Surrogate-model predictions for materials that may not exist.

* Co<sub>3</sub>Pd<sub>4</sub>P<sub>4</sub> in Immm, no. 71: ML-r²SCAN cohesive energy of the solid 4.4 eV atom⁻¹